Machine-learning estimates, not calculations

Q: What does estimated hybrid DFT (HSE06) give for Al on Ga's site next to N on O's site in beta-Ga2O3 (space group C2/m)?
A: The E_bind for (Al_Ga–N_O)⁺ from Al_Ga⁰ + N_O⁺ (> 0 is attractive) is -0.15 eV.